| crystal | symmetry | system | theory | result |
|---|---|---|---|---|
| Lu2Si4CN6 | P21/c | - | ML-r2SCAN+rVV10 | lattice contribution to the thermal conductivity at 300 K (directional average, single isotope per element, r2SCAN + BTE) 2.72 W/(m K) |
| U3O7S | Pm, no. 6 | absolute temperature 300 K | ML-r2SCAN+U | lattice contribution to thermal conductivity in the isotopically pure limit 3.4 W/(m K) |
| CdBeTe2 | I-42d | at 300 K | ML-r2SCAN meta-GGA | lattice contribution to thermal conductivity in the isotopically pure limit 6.7 W/(m K) |
| Mg2Si2BiAs3 | C2, no. 5 | - | ML-r2SCAN meta-GGA | lattice contribution to the thermal conductivity at 300 K (directional average, single isotope per element, r2SCAN + BTE) 8.7 W/(m K) |
| MgIrF6 | R-3, no. 148 | absolute temperature 300 K | ML-r2SCAN meta-GGA | lattice contribution to thermal conductivity in the isotopically pure limit 7.1 W/(m K) |
| RbGdCl4 | P2/c, no. 13 | absolute temperature 300 K | ML-r2SCAN+rVV10 | lattice contribution to thermal conductivity in the isotopically pure limit 0.65 W/(m K) |
| MnS | P6_3mc, no. 186 | absolute temperature 300 K | ML-r2SCAN meta-GGA | lattice contribution to thermal conductivity in the isotopically pure limit 16.4 W/(m K) |
| Nd3WO6Cl3 | P63/m | at 300 K | ML-r2SCAN meta-GGA | lattice contribution to thermal conductivity in the isotopically pure limit 3.19 W/(m K) |
| Y(NH3)Br3 | P-1 | temperature: 300 | ML-r2SCAN meta-GGA | lattice contribution to the thermal conductivity at 300 K (directional average, single isotope per element, r2SCAN + BTE) 0.78 W/(m K) |
| CaSc4O7 | C2/c, no. 15 | - | ML-r2SCAN meta-GGA | lattice contribution to the thermal conductivity at 300 K (directional average, single isotope per element, r2SCAN + BTE) 6.6 W/(m K) |
| MgZnPtO4 | Imma, no. 74 | - | ML-r2SCAN meta-GGA | lattice contribution to the thermal conductivity at 300 K (directional average, single isotope per element, r2SCAN + BTE) 35 W/(m K) |
| La6In2Se9S3 | P2/c, no. 13 | absolute temperature 300 K | ML-r2SCAN meta-GGA | lattice contribution to thermal conductivity in the isotopically pure limit 0.75 W/(m K) |
| La4Ga6O15 | Ima2, no. 46 | absolute temperature 300 K | ML-r2SCAN meta-GGA | lattice contribution to thermal conductivity in the isotopically pure limit 1.11 W/(m K) |
| MoB2S4 | P3 | at 300 K | ML-r2SCAN+rVV10 | lattice contribution to thermal conductivity in the isotopically pure limit 84 W/(m K) |
| La2NpN4 | Pbam, no. 55 | absolute temperature 300 K | ML-r2SCAN meta-GGA | lattice contribution to thermal conductivity in the isotopically pure limit 7.9 W/(m K) |
| Ba3V2O7 | P21/c | at 300 K | ML-r2SCAN meta-GGA | lattice contribution to thermal conductivity in the isotopically pure limit 1.45 W/(m K) |
| NaRhMg6S8 | P-3m1, no. 164 | temperature: 300 | ML-r2SCAN meta-GGA | lattice contribution to the thermal conductivity at 300 K (directional average, single isotope per element, r2SCAN + BTE) 8.8 W/(m K) |
| FrMnBr3 | P6_3/mmc, no. 194 | absolute temperature 300 K | ML-r2SCAN+U+rVV10 | lattice contribution to thermal conductivity in the isotopically pure limit 0.72 W/(m K) |
| BaTlIn7Se7S3 | Pmn2_1, no. 31 | temperature: 300 | ML-r2SCAN meta-GGA | lattice contribution to the thermal conductivity at 300 K (directional average, single isotope per element, r2SCAN + BTE) 0.41 W/(m K) |
| C3H6N2O | I4_1/a, no. 88 | absolute temperature 300 K | ML-r2SCAN meta-GGA | lattice contribution to thermal conductivity in the isotopically pure limit 2.07 W/(m K) |
| KAgSi2O5 | P2_1/c, no. 14 | absolute temperature 300 K | ML-r2SCAN meta-GGA | lattice contribution to thermal conductivity in the isotopically pure limit 1.38 W/(m K) |
| Cu2ZnGeTe2S2 | C2, no. 5 | - | ML-r2SCAN+rVV10 | lattice contribution to the thermal conductivity at 300 K (directional average, single isotope per element, r2SCAN + BTE) 6.8 W/(m K) |
| Pb2CuCrO3S | P4/nmm, no. 129 | absolute temperature 300 K | ML-r2SCAN meta-GGA | lattice contribution to thermal conductivity in the isotopically pure limit 1.98 W/(m K) |
| YMgIn3SnN6 | P4/mbm | at 300 K | ML-r2SCAN meta-GGA | lattice contribution to thermal conductivity in the isotopically pure limit 9.8 W/(m K) |